Estimates for ideal, clean interfaces

| Compound | Method | Remark | Work of separation [J/m²] |
|---|---|---|---|
| rhombohedral MgB$_{9}$N(0001) with a cubic SrMnO$_{3}$(111) overlayer | ML-r²SCAN+rVV10 | - | 3.13 |
| Ca(111) coating on LaPO$_{4}$(001) | ML-r²SCAN+rVV10 | this method failed a lab check: a work of adhesion's change between two substrates | 1.02 |
| orthorhombic Ag$_{2}$SeO$_{4}$(011) with a hexagonal PdTe(10$\bar{1}$0) overlayer | ML-r²SCAN+rVV10 | this method failed a lab check: work of separation | 0.7 |
| cubic GaP(110) with a hexagonal Hf(10$\bar{1}$1) overlayer | ML-r²SCAN+rVV10 | this method failed a lab check: work of separation | 2.88 |
| orthorhombic Cu$_{2}$SnTe$_{3}$(010) with a hexagonal Co(10$\bar{1}$1) overlayer | ML-r²SCAN+rVV10 | - | 1.78 |
| tetragonal Th$_{2}$N$_{2}$Te(101) with a cubic Co$_{2}$MnAl(100) overlayer | ML-r²SCAN+rVV10 | this method failed a lab check: work of separation | 1.69 |
| tetragonal La$_{2}$BiO$_{2}$(103) with a tetragonal NbP(001) overlayer | ML-r²SCAN+rVV10 | - | 2.35 |
| I4/mcm Nb5Ge3(110) on P3221 SiO2(01-11) | ML-r²SCAN+rVV10 | this method failed a lab check: work of separation | 2.52 |
| trigonal Li$_{2}$ZrF$_{6}$(10$\bar{1}$0) with a rhombohedral RbLaSe$_{2}$(10$\bar{1}$4) overlayer | ML-r²SCAN+rVV10 | - | 0.52 |
| P63/mmc Pt2Si3(0001) on Pnma NiSi(001) | ML-r²SCAN+rVV10 | - | 2.51 |
| tetragonal In(110) with an orthorhombic Ti$_{2}$Se(010) overlayer | ML-r²SCAN+rVV10 | - | 2.06 |
| rhombohedral Th$_{3}$N$_{4}$(01$\bar{1}$5) with an orthorhombic YSi(010) overlayer | ML-r²SCAN+rVV10 | this method failed a lab check: work of separation | 1.26 |
| Cmc21 MoP2(010) on R-3m AgInO2(01-12) | ML-r²SCAN+rVV10 | this method failed a lab check: work of separation | 1.3 |
| Pm-3m YZn(100) on Pnma SrRuO3(010) | ML-r²SCAN+rVV10 | - | 5.35 |
| CoAl(110) coating on BaO(110) | ML-r²SCAN+rVV10 | this method failed a lab check: a work of adhesion's change between two substrates | 1.14 |
| cubic V$_{3}$Si(111) with a trigonal Sb$_{2}$Te(0001) overlayer | ML-r²SCAN+rVV10 | - | 2.71 |
| cubic SrCl$_{2}$(110) with a trigonal BeF$_{2}$(10$\bar{1}$0) overlayer | ML-r²SCAN+rVV10 | - | 0.69 |
| rhombohedral AlF$_{3}$(01$\bar{1}$2) with a cubic TmAu(100) overlayer | ML-r²SCAN+rVV10 | this method failed a lab check: work of separation | 1.37 |
| trigonal Te(10$\bar{1}$0) with a cubic Rh(100) overlayer | ML-r²SCAN+rVV10 | this method failed a lab check: work of separation | 2.79 |
| tetragonal Ba$_{2}$HfS$_{4}$(001) with a cubic VH$_{2}$(111) overlayer | ML-r²SCAN+rVV10 | this method failed a lab check: work of separation | 0.58 |
| P-31c Ti6O(0001) on Im-3m Mo(110) | ML-r²SCAN+rVV10 | - | 5.53 |
| Ni(001) on Mg-ended MgB2(0001) (aluminium diboride structure) | ML-r²SCAN+rVV10 | this method has passed no lab check, and failed one on pairs that react | 3.54 |
| cubic ZnTe(111)B with a hexagonal MgB$_{2}$(10$\bar{1}$1) overlayer | ML-r²SCAN+rVV10 | this method failed a lab check: work of separation | 0.81 |
| rhombohedral Ge$_{4}$As$_{2}$Te$_{7}$(0001) with a cubic Nb$_{3}$Al$_{2}$C(100) overlayer | ML-r²SCAN+rVV10 | this method failed a lab check: work of separation | 1.67 |
| I-42d ZnGeAs2(101) on I4/mmm Sr2ZnN2(110) | ML-r²SCAN+rVV10 | - | 0.94 |
| monoclinic MoO$_{2}$(10$\bar{1}$) with a tetragonal Pd$_{4}$S(110) overlayer | ML-r²SCAN+rVV10 | - | 1.53 |
| Pm-3m CoAl(110) on R-3m BaSiF6(11-20) | ML-r²SCAN+rVV10 | this method failed a lab check: work of separation | 0.39 |
| hexagonal LaSeF(10$\bar{1}$0) with an orthorhombic CrB(010) overlayer | ML-r²SCAN+rVV10 | this method failed a lab check: work of separation | 0.74 |
| P63/mmc AuSn(10-11) on Fm-3m SrCl2(110) | ML-r²SCAN+rVV10 | this method failed a lab check: work of separation | 0.45 |
| cubic BaZrO$_{3}$(100) with a cubic ScF$_{3}$(110) overlayer | ML-r²SCAN+rVV10 | - | 0.67 |
| P-62m TaN(11-20) on Imm2 Cu2SnTe3(010) | ML-r²SCAN+rVV10 | - | 0.69 |
| P42/mnm TaO2(100) on I4/mmm MoSi2(101) | ML-r²SCAN+rVV10 | - | 1.65 |